These calculated values have been blurred a little, so none is exact

According to approximate HSE06, a complex of a calcium substitutional on aluminum and a calcium substitutional on aluminum (Ca_Al–Ca_Al) in corundum (alumina) (remark: the host may rearrange around Ca_Al–Ca_Al(+1)) has a trap level E_t − E_v (+1/0) of 0.89 eV. At the approximate HSE06 level, La on Zr's site next to Ta on Zr's site in monoclinic ZrO2 (space group P21/c) shows a trap level E_t − E_v (+1/0) of 0.72 eV. At the approximate HSE06 level, a complex of an oxygen substitutional on nitrogen and a carbon substitutional on nitrogen (O_N–C_N) in β-silicon nitride (remark: C_N–O_N(-1) has rearranged away from the named sites; the host may rearrange around C_N–O_N(-1); C_N–O_N(-2) has rearranged away from the named sites; the host may rearrange around C_N–O_N(-2)) shows a trap level E_t − E_v (-1/-2) of 4.78 eV. At the approximate HSE06 level, a complex of a vanadium substitutional on silicon and a beryllium substitutional on silicon in 4H-silicon carbide shows a trap level E_t − E_v (0/-1) of 0.9 eV. At the approximate HSE06 level, a complex of a germanium substitutional on aluminum and a calcium substitutional on aluminum (Ge_Al–Ca_Al) in wurtzite aluminum nitride (space group P63mc) shows a trap level E_t − E_v (+2/+1) of -0.19 eV. According to approximate HSE06, a complex of a vacant oxygen site and a carbon substitutional on oxygen (Va_O–C_O) in o-hafnium oxide (space group Pca21) has a trap level E_t − E_v (+2/0) of 2.75 eV. At the approximate HSE06 level, a complex of the lithium interstitial and a sulfur substitutional on oxygen (Li_i–S_O) in β-gallium oxide (remark: S_O–Li_i(+5) may not be converged) shows a trap level E_t − E_v (+5/+3) of 0.94 eV. At the approximate HSE06 level, a complex of a tantalum substitutional on hafnium and a nitrogen substitutional on oxygen (Ta_Hf–N_O) in monoclinic HfZrO4 (HZO) (space group Pc) (ordered alloy) (remark: the host may rearrange around N_O–Ta_Hf(+6); N_O–Ta_Hf(+6) may not be converged) shows a trap level E_t − E_v (+6/+4) of 1.01 eV. According to approximate HSE06, Al on C's site next to S on C's site in C (space group Fd-3m) has a trap level E_t − E_v (+1/0) of 3.93 eV.